Formula  Symmetry  Method  Visible transmittance T_vis at a film thickness of 10 nm [%]
Zn3MnO6  Cmmm, orthorhombic  ML-r²SCAN+U  64.8